Properties predicted by machine learning (not first-principles results)

We ran ML-HSE06+SOC on the InP/Ga0.625In0.375P heterojunction, strained to InP (001) (remark: this method failed a lab check) and found that its hole barrier from the first layer into the second is -0.25 eV.

We ran ML-HSE06+SOC on the In0.1875Al0.75Ga0.0625As0.9375P0.0625/Al0.8125In0.1875P heterojunction, strained to InP (110) (remark: this method failed a lab check) and found that its hole barrier from the first layer into the second is 0.29 eV.